Machine-learning estimates, not calculations

With ML-HSE06, we obtain for Be on C's site next to Ga on Si's site in 4H-SiC (space group P63mc) a binding energy of the complex for Be_C^1+ + Ga_Si^0 -> (Be_C-Ga_Si)^1+ (isolated defects minus complex) of 1.45 eV.